Output of a DFT surrogate for known or invented materials (not calculations).

Q: What does an ML model of a dielectric-dependent hybrid + SOC give for a LaScxY1−xO3 (x = 0.75)/BaxSr1−xHfO3 (x = 0.5) heterostructure on BaSnO3(001) (remark: this method failed a lab check)?
A: The electron barrier from the first layer into the second is -0.67 eV.

Task: estimate the ML model of a dielectric-dependent hybrid + SOC result for a KxNa1−xTaO3 (x = 0.5)/SrZrxHf1−xO3 (x = 0.75) heterostructure on Sr0.5Pb0.5TiO3(001) (remark: this method failed a lab check).
Answer: electron barrier from the first layer into the second 1.87 eV

Task: estimate the ML model of a dielectric-dependent hybrid + SOC result for a SrHfO3/BaSnO3 heterostructure on LaScO3(001) (remark: this method failed a lab check).
Answer: electron barrier from the first layer into the second -3.13 eV

Q: What does an ML model of a dielectric-dependent hybrid + SOC give for a Sr0.5Pb0.5Zr0.75Ti0.25O3/KTaO3 heterostructure on LaAl0.75Ga0.25O3(001) (remark: this method failed a lab check)?
A: The electron barrier from the first layer into the second is -0.79 eV.

Task: estimate the ML model of a dielectric-dependent hybrid + SOC result for a KNbO3/KNbxSb1−xO3 (x = 0.25) heterostructure on SrTiO3(001) (remark: this method failed a lab check).
Answer: electron barrier from the first layer into the second 0.16 eV

Task: estimate the ML model of a dielectric-dependent hybrid + SOC result for PbHf0.25Ge0.75O3/BaHf0.25Ge0.75O3 on LaAlO3(001) (remark: this method failed a lab check).
Answer: electron barrier from the first layer into the second -0.09 eV

Task: estimate the ML model of a dielectric-dependent hybrid + SOC result for Sr0.5Ca0.5ZrO3/BaZr0.5Ti0.5O3 on BaSnO3(001) (remark: this method failed a lab check).
Answer: electron barrier from the first layer into the second -1.44 eV

Q: What does an ML model of a dielectric-dependent hybrid + SOC give for a BaTiO3/BaZrxTi1−xO3 (x = 0.25) heterostructure on YInO3(001) (remark: this method failed a lab check)?
A: The electron barrier from the first layer into the second is -0.04 eV.